{"formula": "Zn0.68Mg0.16In0.09Ga0.07O1.08 glass", "xc": "ML-r²SCAN+rVV10", "remark": "a learned potential made the glass", "mass density (ρ) [g cm⁻³]": 5.28}